Surrogate-model predictions for known or invented materials (not calculations)

| crystal | functional | remark | φ_Bn [eV] |
|---|---|---|---|
| AuSn4(010) deposited on CsF(110) | ML-r2SCAN+rVV10 with HSE06 band edges | this method failed a lab check | 3.07 |
| hexagonal C(0001) deposited on Si2CN4(100) | ML-r2SCAN+rVV10 with HSE06 band edges | this method failed a lab check | 2.62 |
| Pm-3m CoAl(100) on F-43m AlSb(110) | ML-r2SCAN+rVV10 with HSE06 band edges | this method failed a lab check | 0.99 |
| SrHg(100) deposited on BaO(100) | ML-r2SCAN+rVV10 with HSE06 band edges | this method failed a lab check | 0.85 |
| Ti3B4(001) deposited on HfS2(0001) | ML-r2SCAN+rVV10 with HSE06 band edges | this method failed a lab check | 0.16 |
| TaB2(10-12) deposited on Li2Te(111) | ML-r2SCAN+rVV10 with HSE06 band edges | this method failed a lab check | 0.93 |
| LaB6(111) deposited on PbSb2O6(11-20) | ML-r2SCAN+rVV10 with HSE06 band edges | this method failed a lab check | 0.67 |
| Ba3SnO(110) deposited on CdGeAs2(110) | ML-r2SCAN+rVV10 with HSE06 band edges | this method failed a lab check | 0.01 |
| Pm-3m Ti3AlC(100) on Fd-3m La2Sn2O7(100) | ML-r2SCAN+rVV10 with HSE06 band edges | this method failed a lab check | 0.40 |
| Sn(100) deposited on GaPO4(0001) | ML-r2SCAN+rVV10 with HSE06 band edges | this method failed a lab check | 2.60 |
| ScSe(100) deposited on Mg3NF3(100) | ML-r2SCAN+rVV10 with HSE06 band edges | this method failed a lab check | 1.65 |
| MoSi2(110) deposited on BaMg2P2(0001) | ML-r2SCAN+rVV10 with HSE06 band edges | this method failed a lab check | 0.35 |
| Fm-3m Ag(100) on C2/c ZrMo2O8(001), fit 2 | ML-r2SCAN+rVV10 with HSE06 band edges | this method failed a lab check | 0.28 |
| Au(111) deposited on Li2CeN2(0001) | ML-r2SCAN+rVV10 with HSE06 band edges | this method failed a lab check | 1.91 |
| P4/mmm MnPt(101) on F-43m SiC(110) | ML-r2SCAN+rVV10 with HSE06 band edges | this method failed a lab check | 0.76 |
| P6/mmm LaCu2(10-11) on P4/nmm PbClF(001), fit 2 | ML-r2SCAN+rVV10 with HSE06 band edges | this method failed a lab check | 0.42 |